Estimated by a model fitted to DFT

Crystal  Functional  Remark  Ideal work of separation [J/m^2]
HfGe$_2$(001) on WO$_3$(001)  ML-estimated r2SCAN+rVV10  this method failed a lab check: work of separation  1